Surrogate-model predictions for possibly hypothetical materials (not simulated directly).

Calculations on amorphous Hf$_{0.75}$Zr$_{0.18}$Si$_{0.07}$O$_x$ with ML-DFT (r2SCAN) (remark: a learned potential made the glass) yield a static dielectric constant of 18.8.